formula, space group, system, functional, remark, result
TaIr3 on β-Ga2O3(100), -, -, ML-r²SCAN with HSE06 band edges, this method failed a lab check, Ec − EF at the interface 0.68 eV
amorphous Hf43Ni34Si23 oxide, -, -, ML-r²SCAN with HSE06's shift, a learned potential made the glass; this method failed a lab check, predicted Tauc gap 5.02 eV
Ir(001) deposited on anti-rutile-type Ti2N(111), -, -, ML-r²SCAN+rVV10, this method failed a lab check, interface separation energy 4.99 J/m^2
Sr2Cd2Ga2FeCoO10, R3, (11-20) surface, ML-r²SCAN+U, -, ionization potential (IP) 5.43 eV
CaCu2P2, I4/mmm, -, ML-DFT-PBEsol, -, electrical resistivity at 300 K 24.8 micro-ohm cm
AgPt6Sb, P4/mmm, -, ML-DFT (r2SCAN), -, free-carrier plasma frequency 4.09 eV
Mo on 3C-SiC(100), -, -, ML-DFT (r2SCAN), -, interface energy per unit area 2.04 J/m^2
KRaBP2O8, No. 9, -, ML-r²SCAN+rVV10, -, predicted band gap 5.98 eV
Sc3Mn2Si3, No. 63, -, ML-DFT-PBEsol, -, bulk elastic modulus 125 GPa
32.5Y2O3-49SiO2-18.5MgO glass (mol%), -, -, ML-DFT (r2SCAN), a learned potential made the glass, predicted gap with tail states 4.49 eV
Y8Si10Ni3AsP, No. 187, -, ML-DFT (r2SCAN), -, free-carrier plasma frequency 2.93 eV
1L SnS/TiS2 interface, -, -, ML-r²SCAN+rVV10 with HSE06 band edges, this method failed a lab check, Ec − EF at the interface 1.89 eV